1. Zr₃Nb₂Sn₂Ge [Ima2]: ML-r²SCAN estimated band gap 0.00 eV